Estimates for ideal, clean interfaces

crystal	method	remark	work of separation [J/m²]
P4/mmm MnAl(201) on Im-3m Ta(100)	estimated r2SCAN+rVV10	-	3.87
hexagonal Hf (101̄1)/orthorhombic TiGe₂ (001)	estimated r2SCAN+rVV10	-	3.7
tetragonal Mo₂N (001)/cubic NbRuSb (110)	estimated r2SCAN+rVV10	this method failed a lab check: work of separation	3.01
cubic TiW (111) [bcc (111)]/hexagonal Ti₂GaN (0001)	estimated r2SCAN+rVV10	-	4.53
orthorhombic Ti₉Se₂ (010)/cubic V₃Si (100)	estimated r2SCAN+rVV10	-	3.18
cubic BaTe (100)/rhombohedral GaGeTe (0001)	estimated r2SCAN+rVV10	-	0.27
I4/mmm In(001) on P6/mmm YB2(10-11)	estimated r2SCAN+rVV10	-	1.81
cubic Co₂MnSi (110)/cubic GaAs (100)	estimated r2SCAN+rVV10	this method failed a lab check: work of separation	2.31
hexagonal AlB₂ (0001)/trigonal MgI₂ (0001)	estimated r2SCAN+rVV10	this method failed a lab check: work of separation	0.3
P6222 NbSi2(10-10) on P63/mmc Zr2InN(10-10)	estimated r2SCAN+rVV10	-	2.87
orthorhombic W₂C (101)/hexagonal CdBr₂ (0001)	estimated r2SCAN+rVV10	this method failed a lab check: work of separation	0.69
Pm-3n Nb3Pt(110) on P42/mnm MoO2(001)	estimated r2SCAN+rVV10	-	3.63